Machine-learning estimates, not calculations

{"compound": "baddeleyite-type HfO2", "system": "Sr–Fe complex (Sr_Hf–Fe_i)", "method": "ML-estimated HSE06", "remark": "shallow levels aren't counted", "ε(+3/+2) − Ev [eV]": 0.18}
{"compound": "4H-SiC", "space_group": "P63mc", "system": "As–Pd complex (As_Si–Pd_C)", "method": "estimated HSE06", "binding energy Eb (energy released on pairing) for (As_Si-Pd_C)^-1 from As_Si^+1 + Pd_C^-2 [eV]": 1.65}